Rough figures, taken from calculations and perturbed at random

- 4H-SiC, complex of a N substitutional on C and a F substitutional on C: approximate hybrid DFT (HSE06) binding energy (positive if they attract) (between neutral defects) 1.43 eV